Surrogate-model predictions for materials that may not exist.

ML-r2SCAN+rVV10 run on Al₅Ga₃CuSb₃S₁₄ (P2₁, no. 4) finished: K0 = 39.0 GPa
ML-r2SCAN meta-GGA run on Sr₃Zn₇Ga₄ (C2/m, no. 12) finished: K0 = 55 GPa
ML-r2SCAN meta-GGA run on Mo2GaSi3 (P4mm) finished: K0 = 202 GPa
ML-r2SCAN meta-GGA run on Ni3Ir3Se4S4 (P4332) finished: K0 = 112 GPa